Estimates, from a fitted model

Columns: ML-estimated electron affinity [electron volts]; ML-estimated heat of formation [eV/atom]
Ba0.08Sr0.92TiO3: 3.80 -3.47
Ir3Pt2S10: 4.98 -0.45
CsNi: 1.88 0.13
InSb0.99N0.01 (F-43m): 4.46 -0.13
K2RbN (Fm-3m): 1.33 0.17
As4Si3 (I-43d): 4.24 -0.11
BiP2SN3Cl10: 3.89 -0.53
CdHg4C6I4N6O6: 3.31 -0.37
H12Sn3Ag2I2N6S3: 3.67 -0.29
SnH5CCl2.3Br0.7N2: 3.45 -0.47
Xe0.95Hg0.05 (Fm-3m): 0.89 -0.48
GaRe3P5: 4.54 -0.44
GaGe: 3.93 -0.01
Rb4Nb3F19: 3.09 -3.27
Co0.0388Pt0.9312S2: 4.86 -0.37
Eu2S3: 3.82 -2.18
Sn2HgSe3: 4.16 -0.38
EuTl2GeS4: 3.92 -0.99
Sr9H29Sb3Br2N2: 1.91 -0.65
InSe5S2: 4.15 -0.19
SnH6CNO3: 2.46 -0.75
Cd0.1Ba0.91AgSb: 2.57 -0.76
BaK2SnSe4: 3.00 -1.36
Rb2NaAs (Fm-3m): 1.41 -0.46